These notes report only estimates from a machine-learned model of what the named methods would give, not calculations or measurements. Some random noise has been added.

Our ML-estimated HSE06 estimate of the binding energy for neutral pair from neutral constituents (> 0 is attractive) for Al on Si's site next to interstitial Pd in zinc-blende SiGe (F-43m, an ordered alloy) is 1.45 eV.
Property: association energy (neutral defects, > 0 is attractive); system: In on Ge's site next to interstitial Ti in diamond-cubic Ge (Fd-3m); ML-estimated HSE06 value: 1.2 eV.
The ML-estimated HSE06 functional places the E_b (energy released on pairing) for neutral pair from neutral constituents for Li on Si's site next to interstitial Li in zinc-blende SiGe (F-43m, an ordered alloy) at 1.77 eV.
The table lists the ML-estimated HSE06 binding energy (positive if they attract) (between neutral defects) for the Mo-Ti pair (Moᵢ–Tiᵢ) in Ge as 1.4 eV.
With exchange and correlation described by ML-estimated HSE06, the binding energy Eb (energy cost of separating the pair) for neutral pair from neutral constituents for the (Cr_Si–Sr_Si) defect complex in zinc blende Si0.5Ge0.5 (modeled as an ordered alloy) is 1.0 eV.
The ML-estimated HSE06 number for the total binding energy (fully separated minus clustered, neutral charge states throughout) of a single Al2ZnV defect in silicon-I is about 4.14 eV.
For the total binding energy (energy released on assembling the neutral cluster from isolated neutral defects) for a vacancy with one Mg and three Se on neighbouring lattice sites in diamond-cubic Ge (Fd-3m), the ML-estimated HSE06 value is 7.7 eV.
Within ML-estimated HSE06, the binding energy (positive if they attract) (between neutral defects) for the (La_Si–V_Si) defect complex in elemental silicon (Si) comes to 3.3 eV.
As for the Cd_Si-Sc_Ge complex in zinc-blende SiGe (an ordered alloy), the E_bind (neutral pair from neutral constituents, isolated defects minus complex) with ML-estimated HSE06 comes out at about 1.1 eV.
The entry for a single GaC3V defect in germanium (remark: all defects neutral) records the ML-estimated HSE06 total vacancy-dopant binding energy as 1.1 eV.
Next is interstitial Mn next to interstitial Zr in diamond cubic Si (Fd-3m), where ML-estimated HSE06 puts the pairing energy (positive = bound) for neutral pair from neutral constituents at 1.4 eV.
ML-estimated HSE06 | diamond-cubic Ge containing an extra Nb atom between lattice sites attached to the TeV cluster (remark: all defects neutral) | binding energy of the added interstitial | 2.3 eV
Within ML-estimated HSE06, the binding energy for neutral defects (isolated defects minus complex) for Be on Ge's site next to W on Ge's site in zinc-blende SiGe (F-43m, an ordered alloy) comes to about -0.3 eV.
The binding energy E$_b$ (energy cost of separating the pair) for neutral defects that ML-estimated HSE06 assigns to Re on Ge's site next to interstitial Li in diamond-cubic Ge (Fd-3m) is 1.7 eV.
The ML-estimated HSE06 result for the E_b (energy cost of separating the pair) for neutral pair from neutral constituents of a tantalum–hafnium defect pair (Ta_i–Hf_i) in α-germanium is 2.3 eV.
For reference, the ML-estimated HSE06 total complex binding energy (summed formation energies of the neutral constituents minus that of the neutral cluster) for a single BiN2V defect in diamond-cubic Ge (Fd-3m) is 5.2 eV.
